Neural-network predictions for materials that may not exist

When calcium niobium gallium antimonide (CaNb₇GaSb₇) [R3m] is calculated with ML-r²SCAN, the heat of formation is -0.41 eV/atom.
When intermetallic Sr₂Ir₂Al₃ [C2/m] is calculated with ML-r²SCAN, the free-carrier plasma frequency is 3.46 eV.
We ran ML-r2SCAN+rVV10 on a (010) slab of barium calcium zirconium oxide (BaCaZr₂O₆) [Cmmm] and found that its surface formation energy is 1.21 J m-2.
When Os3Ni on amorphous Al2O3 is calculated with ML-r²SCAN (remark: a learned potential made the glass), the work per unit area to separate the interface without relaxation is 1.66 J m-2.